ML estimates for known or invented materials (not simulated directly)

We ran ML-r2SCAN+rVV10 with HSE06 band edges on cubic ZnS(110) on RbH(110), lattice match 2 and found that its band offset VBM(ZnS) − VBM(RbH) is 0.49 eV.
We ran ML-r2SCAN+rVV10 with HSE06 band edges on CuPN2(101) on NbRuSb(110) and found that its band offset VBM(CuPN2) − VBM(NbRuSb) is -0.92 eV.
We ran ML-r2SCAN+rVV10 with HSE06 band edges on Te3SeO8(001) on As2Te3(001) and found that its band offset VBM(Te3SeO8) − VBM(As2Te3) is -2.13 eV.
When PbF2(110) on cubic HfO2(110) is calculated with ML-r2SCAN+rVV10 with HSE06 band edges, the band offset VBM(PbF2) − VBM(HfO2) is -0.67 eV.
We ran ML-r2SCAN+rVV10 with HSE06 band edges on InF3(01-12) on AgInS2(101) and found that its band offset VBM(InF3) − VBM(AgInS2) is -4.55 eV.
When Sr3As4(110) on Cs2SnCl6(111) is calculated with ML-r2SCAN+rVV10 with HSE06 band edges, the band offset VBM(Sr3As4) − VBM(Cs2SnCl6) is 3.34 eV.
We ran ML-r2SCAN+rVV10 with HSE06 band edges on HfS2(0001) on CdGeAs2(101) and found that its band offset VBM(HfS2) − VBM(CdGeAs2) is -1.42 eV.
We ran ML-r2SCAN+rVV10 with HSE06 band edges on P42/nmc Zn3P2(100) on Cmcm Ta3N5(001) and found that its band offset VBM(Zn3P2) − VBM(Ta3N5) is 1.54 eV.
When HgF2(111) on YPtSb(110) is calculated with ML-r2SCAN+rVV10 with HSE06 band edges, the band offset VBM(HgF2) − VBM(YPtSb) is -2.83 eV.
We ran ML-r2SCAN+rVV10 with HSE06 band edges on MgB7(011) on Ge(111) and found that its band offset VBM(MgB7) − VBM(Ge) is -0.87 eV.
When SrS(100) on BaSnO3(110) is calculated with ML-r2SCAN+rVV10 with HSE06 band edges, the band offset VBM(SrS) − VBM(BaSnO3) is 2.06 eV.
When Sb2Te3(0001) on BaSe(100) is calculated with ML-r2SCAN+rVV10 with HSE06 band edges, the band offset VBM(Sb2Te3) − VBM(BaSe) is 0.41 eV.
We ran ML-r2SCAN+rVV10 with HSE06 band edges on Pnnm Bi2O2S(021) on Pn-3m SiC2N4(111) and found that its band offset VBM(Bi2O2S) − VBM(SiC2N4) is 0.83 eV.
When ZnSe(110) on Ba2ZnO3(010), lattice match 2 is calculated with ML-r2SCAN+rVV10 with HSE06 band edges, the band offset VBM(ZnSe) − VBM(Ba2ZnO3) is -1.37 eV.
We ran ML-r2SCAN+rVV10 with HSE06 band edges on hexagonal BN(0001) on rhombohedral Al2O3(0001), lattice match 2 and found that its band offset VBM(BN) − VBM(Al2O3) is 0.17 eV.
When R-3c NdAlO3(01-12) on Pbca HfO2(010) is calculated with ML-r2SCAN+rVV10 with HSE06 band edges (remark: 4f levels left out), the band offset VBM(NdAlO3) − VBM(HfO2) is 1.28 eV.
When Fm-3m LuN(100) on Pna21 CdP2(100) is calculated with ML-r2SCAN+rVV10 with HSE06 band edges, the band offset VBM(LuN) − VBM(CdP2) is 0.14 eV.
We ran ML-r2SCAN+rVV10 with HSE06 band edges on SrO(100) on AgAlO2(10-10) and found that its band offset VBM(SrO) − VBM(AgAlO2) is 1.22 eV.
When MoSe2(0001) on MgAl2O4(110) is calculated with ML-r2SCAN+rVV10 with HSE06 band edges, the band offset VBM(MoSe2) − VBM(MgAl2O4) is 2.48 eV.
When SnO2(110) on Na2Se(110) is calculated with ML-r2SCAN+rVV10 with HSE06 band edges, the band offset VBM(SnO2) − VBM(Na2Se) is -1.86 eV.
We ran ML-r2SCAN+rVV10 with HSE06 band edges on Zn3P2(101) on Sr2PdO3(001) and found that its band offset VBM(Zn3P2) − VBM(Sr2PdO3) is 1.31 eV.
When Si2N2O(110) on MgAl2C2(0001) is calculated with ML-r2SCAN+rVV10 with HSE06 band edges, the band offset VBM(Si2N2O) − VBM(MgAl2C2) is -2.59 eV.
We ran ML-r2SCAN+rVV10 with HSE06 band edges on F-43m LiZnN(100) on I41/amd ZrSiO4(100) and found that its band offset VBM(LiZnN) − VBM(ZrSiO4) is 3.95 eV.
When P-3m1 La2O3(0001) on R-3 CaSnF6(01-12) is calculated with ML-r2SCAN+rVV10 with HSE06 band edges, the band offset VBM(La2O3) − VBM(CaSnF6) is 4.49 eV.